Task: estimate the ML-r²SCAN+SOC result for Sr₃HfZnSb₂O₁₁ [Cmc2₁, orthorhombic].
Answer: valence-band linear Rashba/Dresselhaus spin-splitting coefficient 0.0747 eV Å

Task: estimate the ML-r²SCAN+SOC result for S₄Ca₃As₄ [Immm, orthorhombic].
Answer: valence-band linear Rashba/Dresselhaus spin-splitting coefficient 0.0000 eV Å

Task: estimate the ML-r²SCAN+SOC result for Sr3Cr2Ge3O12 [Ia-3d].
Answer: valence-band linear Rashba/Dresselhaus spin-splitting coefficient 0.0000 eV Å

Q: What does ML-r²SCAN+SOC give for Cs₂ZnTiO₄ [I4̄, tetragonal]?
A: The valence-band linear Rashba/Dresselhaus spin-splitting coefficient is 0.0935 eV Å.